Cr₄Ge₇Pt₁₄Au₄ [Pn3̄] | ML-r2SCAN meta-GGA | E_f: -0.3 eV per atom
ZnCdSi₂P₄ [I4̄], substitutional In on the Cd site (In_Cd), Δμ at the growth limit of lowest defect ΔHf | ML-r²SCAN with HSE06 band edges (remark: further charges may be stable) | ΔHf (EF = E_VBM + Eg/2): -0.1 eV
AlFe₄Cu₂Ag₅Te₂ [Cmmm] | ML-r2SCAN meta-GGA | bulk modulus: 90 GPa
Mg₄Si₇O₁₈ [Cccm] | ML-r2SCAN meta-GGA | modulus of rigidity: 45 GPa